# Neural-network predictions for real and hypothetical materials (not calculations)

Within ML-r2SCAN+rVV10, a-PbYGeS (atomic ratio Pb:Y:Ge:S = 52:8:34:6) (remark: a learned potential made the glass) is found to have a formation energy relative to the pure elements of -0.1 eV atom⁻¹. Within ML-r2SCAN+rVV10, a-Zr–Al–Hf–O–N (18.8 at.% Zr, 15.4 at.% Al, 3.4 at.% Hf, 51.7 at.% O and 10.6 at.% N) (remark: a learned potential made the glass) is found to have a formation energy relative to the pure elements of -3.1 eV atom⁻¹. a-Ta18B14.8O67.2 was studied in ML-r2SCAN+rVV10 (remark: a learned potential made the glass), where its formation energy relative to the pure elements equals -2.8 eV atom⁻¹. Within ML-DFT (r2SCAN), FeCoBP metallic glass (atomic ratio Fe:Co:B:P = 68:13:9:10) (remark: a learned potential made the glass) is found to have a formation energy relative to the pure elements of 0.0 eV atom⁻¹. Within ML-r2SCAN+rVV10, a-Al22.4Zr10.5Hf2.6La1.9O62.6 (remark: a learned potential made the glass) is found to have a formation energy relative to the pure elements of -3.4 eV atom⁻¹. amorphous Si8Te87Se5 was studied in ML-r2SCAN+rVV10 (remark: a learned potential made the glass), where its formation energy relative to the pure elements equals 0.1 eV atom⁻¹. Within ML-r2SCAN+rVV10, a-SiTeSe (atomic ratio Si:Te:Se = 11:43:46) (remark: a learned potential made the glass) is found to have a formation energy relative to the pure elements of 0.0 eV atom⁻¹. amorphous Al42La29Si19Hf10 oxide was studied in ML-r2SCAN+rVV10 (remark: a learned potential made the glass), where its formation energy relative to the pure elements equals -3.4 eV atom⁻¹. a-GeAsTe (atomic ratio Ge:As:Te = 24:15:61) was studied in ML-r2SCAN+rVV10 (remark: a learned potential made the glass), where its formation energy relative to the pure elements equals 0.1 eV atom⁻¹. Within ML-r2SCAN+rVV10, a-SiCN:H (20 at.% Si, 60 at.% C, 5 at.% N and 15 at.% H, density 2.203 g/cm³) (remark: a learned potential made the glass) is found to have a formation energy relative to the pure elements of 0.3 eV atom⁻¹. Within ML-r2SCAN+rVV10, a-GeTeSe (atomic ratio Ge:Te:Se = 9:26:65) (remark: a learned potential made the glass) is found to have a formation energy relative to the pure elements of 0.0 eV atom⁻¹. a-Ta27.5B1.4O71 was studied in ML-r2SCAN+rVV10 (remark: a learned potential made the glass), where its formation energy relative to the pure elements equals -3.0 eV atom⁻¹. Within ML-r2SCAN+rVV10, a-Al$_{0.56}$Y$_{0.18}$La$_{0.14}$Zr$_{0.12}$O$_{x}$ (remark: a learned potential made the glass) is found to have a formation energy relative to the pure elements of -3.5 eV atom⁻¹. Within ML-r2SCAN+rVV10, a-Mg19.7Pb11.3Nb10.9O58.2 (remark: a learned potential made the glass) is found to have a formation energy relative to the pure elements of -2.6 eV atom⁻¹. amorphous Zn76W12B12 oxide was studied in ML-r2SCAN+rVV10 (remark: a learned potential made the glass), where its formation energy relative to the pure elements equals -1.8 eV atom⁻¹. Within ML-r2SCAN+rVV10, a-Ga36Sc4O60 (remark: a learned potential made the glass) is found to have a formation energy relative to the pure elements of -2.2 eV atom⁻¹.